# ML estimates for materials that may not exist (not first-principles results)

CsF(100) (Fm-3m) with a NiAl(111) (Pm-3m) overlayer
functional: ML-r2SCAN+rVV10 with HSE06 band edges
remark: this method failed a lab check
n-type Schottky barrier height: 1.4 eV

GaAlO3 (R32, rhombohedral), Mn replacing Ga (MnGa)
functional: ML-HSE06
remark: further charges may be stable
(0/−1) charge transition level above the VBM: 3.7 eV

Pmmn Cu3Sn(021) on Fm-3m CsH(100), fit 3
functional: ML-r2SCAN+rVV10 with HSE06 band edges
remark: this method failed a lab check
n-type Schottky barrier height: 1.0 eV

a-Te-Al-Sb-As (17 at.% Al, 4 at.% Sb and 3 at.% As, balance Te)
functional: an ML model of a learned potential
mass density: 5.3 g/cc

Mg2Si2As3P (C2, monoclinic)
functional: ML-r2SCAN, averaged at 300 K, over all directions
direction-averaged hole mass: 0.4 m0

amorphous Si64Cu18Zr18 oxide
functional: ML-r2SCAN+rVV10
remark: a learned potential made the glass
Young's modulus E: 69 GPa

AgSeO4 (C2/c)
functional: ML-r2SCAN and HSE06
low-frequency dielectric constant: 7

MgGeN2(01-12) (R-3m) with a TaAs2(20-1) (C2/m) overlayer
functional: ML-r2SCAN+rVV10 with HSE06 band edges
remark: this method failed a lab check
n-type Schottky barrier height: 1.6 eV

HgCdSeS (Cc)
functional: ML-HSE06
estimated band gap: 0.9 eV

MgRh2Bi (Fm-3m, cubic), Rh–Mg exchange defect, charge: 0
functional: ML-r²SCAN
site-exchange energy for two neighboring atoms: 1.4 eV

Rb4ThPu3Se8 (R-3m, rhombohedral)
functional: ML-r²SCAN
formation energy: -1.8 eV atom⁻¹

a-Si33.6Sc4.6O37.1N24.7
functional: an ML model of a learned potential
mass density: 2.7 g/cc

MgIn2SiN4 (P42/nnm)
functional: ML-r²SCAN
electronic contribution to the dielectric constant: 5.5

BaSn2O5 (Immm, orthorhombic)
functional: ML-DD-r2SCANH with spin-orbit coupling
estimated band gap: 4.0 eV

KRe3Ir7Ru21 (P42/mcm)
functional: ML-r²SCAN
bulk resistivity at room temperature: 21 micro-ohm cm

FrRb3S2 (P-4m2), (001) surface
functional: ML-r2SCAN+rVV10
ionization energy: 2.5 eV

As (R-3m, rhombohedral), dilute-limit Te incorporation
functional: ML-r2SCAN+rVV10
heat of solution with respect to the pure elemental solute: 0.4 eV

bilayer S
functional: ML-r2SCAN+rVV10
remark: this method failed a lab check
W_sep: 0.27 J m-2

K6RbNa2Li27N12 (P-1, triclinic)
functional: ML-r2SCAN+rVV10, quasi-harmonic to first order
direction-averaged linear expansion coefficient α_L(300 K) computed with the r2SCAN functional: 25 ppm/°C

Mn3(BO3)2(0001) surface (P-3c1, trigonal), from the bulk band edges
functional: ML-r2SCAN+U
ionization energy: 4.5 eV

InGeAsO6 (P312, trigonal)
functional: ML-DD-r2SCANH with spin-orbit coupling
estimated band gap: 5.1 eV

Rb(O2)P (C2221, orthorhombic)
functional: ML-HSE06
electronic contribution to the dielectric constant: 2.5

PtSi on CdTe(110)
functional: ML-r²SCAN
interface energy per unit area: 0.8 J m-2

(H3O)NO3 (Pna21, orthorhombic)
functional: ML-r2SCAN+rVV10
estimated band gap: 4.4 eV